A fitted model's guesses for known or invented materials.

Crystal	Symmetry	Case	Method	Remark	Result
IrCuBiO6	No. 7	Bi/Ir site exchange, charge: 0	ML-r2SCAN	-	defect formation energy E_form of a closely spaced antisite pair 0.81 eV
CaSc4AgPdRh	Pm	-	ML-r2SCAN	-	formation energy from the elements -0.52 eV atom⁻¹
Sn2Co2Y3Sb	No. 139	-	ML-r2SCAN	-	bulk modulus B 77 GPa
Ga2MgH8	No. 164	-	ML-r2SCAN+rVV10	-	CBM effective mass 0.54 mₑ
BaMg2As2(0001)/AlN(11-20) interface	-	-	ML-r2SCAN+rVV10 with HSE06 band edges	-	valence band offset of BaMg2As2 with respect to AlN 1.82 eV
interface of InxGa1−xP (x = 0.5) with In0.1875Al0.625Ga0.1875P, (001) orientation, at the in-plane lattice constant of GaAs	-	-	ML-HSE06+SOC	this method failed a lab check	valence band offset of In0.5Ga0.5P with respect to In0.1875Al0.625Ga0.1875P 0.25 eV
CaCoB14	Imma	-	ML-r2SCAN	-	bulk modulus B 209 GPa
WPt2Au	P4/mmm	(102) surface	ML-r2SCAN	-	γ_surf 1.77 J/m2
UCuRh	C2/m	-	ML-r2SCAN	-	estimated band gap 0.00 eV
SnRh6Sc5	No. 193	-	ML-r2SCAN	-	ω_p 3.21 eV
glassy As15Sb6Se58Si5Te16	-	-	ML-r2SCAN+D3	a learned potential made the glass	formation energy -0.06 eV atom⁻¹
glassy Ge0.64Ti0.23Mg0.13O1.87	-	-	ML-HSE06	a learned potential made the glass	estimated band gap (tail states included) 4.49 eV
NiMnO5As	No. 62	-	ML-r2SCAN+U	-	effective mass (holes) 2.32 mₑ
Mo2Ca3Rb9O12	No. 65	-	ML-r2SCAN+U	-	bulk modulus B 48.3 GPa
Cu(001) deposited on Na2O(111)	-	-	ML-r2SCAN+rVV10	this method failed a lab check	ideal work of separation (W_sep) 0.54 J/m2
ordered KGa0.5Al0.5S2(1 0 1) surface	No. 82	-	ML-RPBE	-	OH adsorption energy (RPBE) 0.33 eV